Machine-learning estimates, not calculations

Within ML-estimated HSE06, an interstitial Cl atom with the Ag-on-Zn substitution as its nearest neighbour in ZnTe in F-43m is found to have a binding energy (attraction positive) for Ag_Zn(0) + Cl_i(+1) → Ag_Zn–Cl_i(+1) of 0.3 eV.
The Cu_i defect and the C_P substitutional defect on neighbouring sites in zinc-blende GaP in F-43m was studied in ML-predicted HSE06, where its binding energy for all-neutral constituents equals 2.8 eV.
Within ML-HSE06, S on the O site paired with an O atom at an interstitial site in β-Ga2O3 in C2/m is found to have a binding energy (attraction positive) for S_O(0) + O_i(-2) → S_O–O_i(-2) of 0.48 eV.
The 1NN complex of Zn on the Si sublattice with Ag on the Si sublattice in diamond cubic Si in Fd-3m was studied in ML-estimated HSE06, where its association energy for Ag_Si(+1) + Zn_Si(0) → Ag_Si–Zn_Si(+1) equals 1.73 eV.
Ag on Al's site next to Nb on Al's site in wurtzite AlN was studied in ML-HSE06, where its binding energy for all-neutral constituents equals 5.71 eV.
A nearest-neighbor pair of interstitial manganese and a gallium atom occupying an aluminum site in theta-Al2O3 was studied in estimated HSE06, where its charge-neutral pair binding energy equals 0.15 eV.
The nearest-neighbour pair of the S-on-As substitution and Hf occupying one Ga site in zinc-blende GaAs in F-43m was studied in ML-estimated HSE06, where its binding energy evaluated at the conduction band's bottom equals 0.3 eV.
The W_Ti substitutional defect paired with Ni on the Ti sublattice at nearest-neighbour distance in anatase TiO2 in I41/amd was studied in ML-HSE06, where its binding energy of the neutral pair equals 4.05 eV.
Substitutional strontium on the yttrium sublattice next to a chlorine interstitial in cubic Y2O3 was studied in ML-estimated HSE06, where its Fermi-level-dependent binding energy at mid-gap equals 0.2 eV.
A complex of Sn in place of one Ca atom and substitutional Zr on the Ca sublattice in fluorite CaF2 was studied in ML-HSE06, where its reaction energy gain for Sn_Ca(0) + Zr_Ca(+1) → Sn_Ca–Zr_Ca(+1) equals 0.58 eV.
Within ML-HSE06, the nearest-neighbour configuration of a single Al atom replacing Si and one Sc atom in place of a host Si atom in β-Si3N4 is found to have a binding energy evaluated at the valence band's top of 0.4 eV.
Within ML-predicted HSE06, a complex of P on the Hf site and Ti at a Hf site in monoclinic HfO2 in P21/c is found to have a neutral complex dissociation energy of 1.01 eV.